Machine-learning estimates, not calculations

Compound & Method & Remark & Work of separation W$_{sep}$ [J m-2] \\
\hline
I4/mcm CoSn2(110) on Im-3m Li(110) & ML-predicted r2SCAN+rVV10 & - & 1.89 \\
Na(110) on a VN(110) substrate & ML-predicted r2SCAN+rVV10 & this method has passed no lab check, and failed one on pairs that react & 1.51 \\